Machine-learning estimates, not calculations

compound  space group  system  method  remark  result
alpha-Al2O3  -  single Be interstitial and Cu at an interstitial site on neighbouring sites  ML-predicted HSE06  shallow levels aren't counted  transition level below conduction band (+3/+1) 2.9 eV
β-Ga2O3  -  one Zn atom in place of a host Ga atom directly beside a single O interstitial  estimated HSE06  shallow levels aren't counted  thermodynamic +2/+1 level above the valence band 0.46 eV
quartz (SiO2)  P3221  substitutional Ga on the O site and the Hf-on-Si substitution on neighbouring sites  ML-estimated HSE06  shallow levels aren't counted  thermodynamic 0/-1 level above the valence band 4.62 eV
2H-MoS2  P63/mmc  C at a S site beside substitutional Ag on the Mo sublattice  surrogate HSE06  -  binding energy with the Fermi level at the valence band's top 1.07 eV
bixbyite In2O3  -  Be in place of one In atom next to substitutional N on the O sublattice  ML-HSE06  -  fixed-charge binding energy (q = +3) 2.91 eV
zinc-blende GaSb  -  Ti interstitial, q = 0  ML-estimated HSE06  -  migration barrier 1.17 eV
crystalline InGaZnO4, with Ga and Zn ordered in rows  -  As-on-O substitution and In on the O sublattice on neighbouring sites  surrogate HSE06  shallow levels aren't counted  transition level above valence band (+5/+4) 0.31 eV
Cu2O  Pn-3m  Ca migration by the interstitial mechanism, cuprite, charge +2  ML-predicted HSE06  -  migration energy 0.34 eV